Neural-network predictions (not first-principles results):

[ML-DFT-r2SCAN] Ti25S21 (space group Cm, no. 8), neutral S vacancy defect, under sulfur-rich conditions: formation energy = 3.7 eV
[ML-DFT-r2SCAN] PrTi2Pt3Sn2Bi (space group P-4m2, no. 115): shear modulus = 50 GPa
[ML-r2SCAN+rVV10] Ru(0001) coating on BaF2(110) (fluorite type) (remark: this method failed a lab check): work of separation = 0.5 J/m²
[ML-DFT-r2SCAN] CaRh2Al3 (space group Cmcm): shear modulus = 47 GPa
[ML-DFT-r2SCAN] Tl2CdSnS4 (space group I-42m) (remark: without LO-TO splitting): highest zone-center phonon = 346 cm⁻¹
[ML-r2SCAN+rVV10] Ta-Y-O-N glass (cation ratio Ta:Y = 78:22, N/(N+O) = 0.38) (remark: a learned potential made the glass): formation energy = -2.5 eV/atom
[ML-r2SCAN+rVV10] Y(0001) coating on LiTaO3(11−20) (lithium niobate type) (remark: this method failed a lab check): work of separation = 2.5 J/m²
[ML-HSE06 with spin–orbit coupling] In0.125Al0.4375Ga0.4375As/Al0.0625Ga0.9375As heterostructure on a (001) In0.125Al0.875As substrate (remark: this method failed a lab check): electron barrier from the first layer into the second = -0.3 eV
[an ML model of a dielectric-dependent hybrid with spin–orbit coupling] KTaO3/La0.5Y0.5Ga0.25Sc0.75O3 heterostructure on a (001) PbHfO3 substrate (remark: this method failed a lab check): hole barrier from the first layer into the second = 0.2 eV
[ML-DFT-r2SCAN] BaCaPdO3 (space group Imm2, no. 44): predicted band gap = 0.6 eV
[ML-DFT-r2SCAN] GeSnTe3 (space group P-31m, no. 162), neutral Te vacancy defect, under tellurium-rich conditions: formation energy = 0.9 eV
[ML-r2SCAN+rVV10] PaH2PtBr3Cl6 (space group Imm2, no. 44): predicted band gap = 1.7 eV
[ML-DFT-HSE06] CuNiSe2 (space group Pc, no. 7): predicted band gap = 0.0 eV
[ML-DFT-r2SCAN] TiB2 on an AlGaN2(10-10) substrate: interface energy = 2.0 J/m²
[ML-DFT-r2SCAN] PdRu (space group Pnma), (010) surface: adsorption energy of NH3 by r2SCAN = -0.9 eV
[ML-DFT-HSE06] Zn3BeSe4 (space group P-3, no. 147), I at the Se position (remark: further charges may be stable): transition level above valence band (+1/0) = 2.9 eV